Compound	Symmetry	System	Functional	Remark	Result
xenotime-type LaPO<sub>4</sub>	-	point defect P<sub>i</sub>	ML-r2SCAN with HSE06 band edges	further charges may be stable	acceptor ionization energy (0/−) 4.60 eV
Ge<sub>17</sub>Si<sub>13</sub>Te<sub>70</sub> glass	-	-	ML-r2SCAN+D3	a learned potential made the glass	energy of formation 0.05 eV atom⁻¹
LaB<sub>3</sub>O<sub>4</sub>Br<sub>4</sub>	Amm2	-	ML-r2SCAN+rVV10	-	average electron effective mass 8.3 m0
Pd<sub>4</sub>BaSb<sub>2</sub> (010) surface	Cmmm	-	ML-RPBE	-	RPBE adsorption energy of H 0.18 eV
TlK<sub>2</sub>SbCl<sub>6</sub>	R3	-	ML-r2SCAN+rVV10	-	average electron effective mass 1.34 m0
Cs3TiTe3	C2/m	(110) surface	ML-DFT-r2SCAN	-	ionization potential 2.20 eV
Al<sub>0.52</sub>Si<sub>0.34</sub>La<sub>0.14</sub>O<sub>0.942</sub>N<sub>0.485</sub> glass	-	-	ML-DFT-r2SCAN	a learned potential made the glass	energy of formation -2.47 eV atom⁻¹
La3ZnSi3	P4/mmm	-	ML-DFT-r2SCAN	-	plasma frequency ω<sub>p</sub> 2.40 eV
hafnium oxide with a HfTi metal gate	-	-	ML-DFT-r2SCAN	a learned potential made the glass; this method failed a lab check	effective work function 3.55 eV
CuS<sub>2</sub>O<sub>6</sub>F<sub>2</sub> (001) surface	P-1	from the bulk band edges	ML-DFT-HSE06	-	ionization potential 9.54 eV
hexagonal aluminum nitride (11-20)/trigonal AgScSe<sub>2</sub> (0001) junction, lattice match 2	-	-	ML-r2SCAN+rVV10	this method failed a lab check	work of separation W<sub>sep</sub> 0.92 J/m2
Ti<sub>2</sub>ErNaO<sub>6</sub>	P-1	-	ML-DFT-r2SCAN	-	E<sub>f</sub> -3.33 eV atom⁻¹
40.3Ta<sub>2</sub>O<sub>5</sub>-21Sc<sub>2</sub>O<sub>3</sub>-38.7HfO<sub>2</sub> glass (mol%)	-	-	ML-r2SCAN+rVV10	a learned potential made the glass	material density 7.46 g/cm^3
Zr<sub>2</sub>N<sub>2</sub>Po	Pnma	point defect H<sub>i</sub>	an ML model of the study of a defect (r2SCAN, against HSE06's band edges)	further charges may be stable	defect formation energy (DFE) with E<sub>F</sub> at the center of the band gap, under defect-favoring growth conditions 1.17 eV
AuZn–AlGaN<sub>2</sub> (0001) interface	-	-	ML-DFT-r2SCAN	-	areal energy density of the interface 1.07 J/m2
cubic lanthanum monotelluride (100)/cubic aluminum antimonide (110) junction	-	-	ML-r2SCAN+rVV10	this method failed a lab check	work of separation W<sub>sep</sub> 0.89 J/m2